Estimates, from a fitted model

Columns: ML-estimated Vickers hardness [HV]; ML-estimated bulk modulus [GPa]; ML-estimated volume per atom [Å³]; ML-estimated ΔH_f [eV per atom]
BaPt2P2: 519 89 20.2 -0.93
Ta2AlN: 563 233 13.61 -0.77
Na2Ti2O5: 533 85 12.69 -2.89
BaTl2: 104 30.3 33.8 -0.42
Zr5Cu2Si: 836 117 18.81 -0.46
V4AlO3: 692 190 10.67 -1.83
HoCl3O2: 153 27.7 22.3 -1.91
Ta0.7Hf0.3C: 2136 312 11.31 -0.88
TbGa4: 329 75 19.10 -0.47
Ga2HgTe4: 173 32.2 31.0 -0.38
SmCdNi4: 519 130 14.82 -0.32
K2In3Ag3Se7: 118 26.8 27.5 -0.68
Na0.98Li0.02SeO3: 163 31.8 14.30 -1.33
CsLiAs2Se3O15: 347 37.6 14.65 -1.24
TeFe2: 322 62 16.86 -0.09
Zr3Si: 971 115 20.3 -0.63
Cr2.08Ti0.92: 799 185 13.79 -0.01
Ca0.931Mg2.061Sn0.0056Si0.0024: 207 31.7 28.6 -0.13
As2Ge2O: 480 30.2 21.5 -0.52
CuAgS0.9Sb0.1: 92 66 17.74 -0.17
LaAl4IrO2: 762 135 15.37 -1.85
Tl2MoCl6: 101 20.3 26.2 -1.17
Ru1.1Mn1.9: 586 162 13.26 -0.11
In3Os2: 515 149 18.83 0.09
Li3Co2Sb3: 415 64 16.97 -0.43
Be2Sn: 711 80 15.27 0.09
ErZr0.2V0.8B4: 2107 214 10.12 -0.78
HgPd2O3: 401 107 13.11 -0.56
MgSiPbO4: 581 77 13.65 -2.59
GdCr2Ta6: 648 158 18.21 0.01
Cr2Mo3: 422 219 14.12 0.02
In8SbP7 [F-43m]: 449 66 26.4 -0.31